None of the values below was calculated or measured; each is a machine-learned estimate of what the named method would yield. Some random noise has been added.

[estimated r2SCAN] The best-site segregation energy for H at an interstitial site where YGa6 meets Si(001) (remark: an idealized interface) is -1.6 eV.
Based on estimated HSE06, the neutral-state binding energy for a complex of an extra Mo atom between lattice sites and an interstitial Mn atom at nearest-neighbour separation in germanium is estimated at about 2.0 eV.
Entry for an interface between PtGe2 (CaCl2 type) and Ge(001) containing Li at an interstitial site (remark: an idealized interface): estimated r2SCAN segregation energy (negative when the best interface site is more stable than a site inside the semiconductor) = -1.2 eV.
If you need the binding energy (neutral pair relative to its separate neutral parts, positive if bound) for C at a site normally held by Ge and substitutional Co on the Ge site side by side in SiGe, ordered as zinc blende (the real alloy is random), estimated HSE06 gives 0.0 eV.
For a system consisting of monolayer MoTe2 containing B occupying one Te site and the Zr adatom as nearest neighbours, the estimated HSE06 neutral-state binding energy is about 1.7 eV.
We consider the Ag(111)/Al-ended Ti2AlC(0001) (211 MAX structure) junction incorporating Cl at an areal density of 7.8 nm^-2 (remark: this method has passed no lab check, and failed one on pairs that react), for which the estimated r2SCAN+rVV10 separation energy per unit area (after relaxation, impurity kept on the side that minimizes the energy) is 0.7 J/m2.
The short answer is that the estimated r2SCAN best-site segregation energy for an interface between Tl and SiGe(001) containing substitutional Al (remark: an idealized interface) is about -0.5 eV.
Applied to one Pd atom in an interstitial position at the interface of Mo2C on SiGe(001) (remark: an idealized interface), estimated r2SCAN gives the dopant segregation energy (best interface site relative to the semiconductor interior, negative if the interface is preferred) as -1.63 eV.
Method: estimated HSE06; property: incremental binding energy (separate cluster and interstitial minus the combined complex, all neutral); structure: interstitial Na trapped by a monovacancy with one P substituted in its first shell in Ge; value: about 1.8 eV.
Modelling anatase TiO2 with interstitial O sitting right next to Bi at a site normally held by O with estimated HSE06, one finds that the neutral-pair binding energy is about 3.6 eV.
Density functional theory with estimated HSE06 puts the binding energy (drop in energy from two distant neutral defects to one neutral pair) for the Mn_W substitutional defect in the first coordination shell of an added C atom on top of the layer in monolayer WS2 at about 1.0 eV.
Using estimated r2SCAN, we find that the interfacial segregation energy (energy at the preferred interface site, taking the semiconductor interior as zero) for the Li interstitial at the plane of contact between Pd5B2 and Si(111) (remark: an idealized interface) is about -1.18 eV.
The short answer is that the estimated HSE06 binding energy (separated minus paired, all defects neutral) for tetragonal SrTiO3 containing an extra Al atom between lattice sites and an interstitial F atom as nearest neighbours is about 4.13 eV.
For F at an interstitial site at an interface site in the amorphous HfSiO4/Si(001) stack (remark: an idealized interface; a learned potential made the glass), the segregation energy per atom (most stable interface position minus a position inside the semiconductor) expected from estimated r2SCAN is about -1.7 eV.
The predicted complex binding energy (sum of the two neutral formation energies minus that of the neutral pair) for the first-neighbour pair formed by the Si-on-O substitution and the Ru-on-In substitution in bixbyite In2O3, using estimated HSE06, is 1.66 eV.
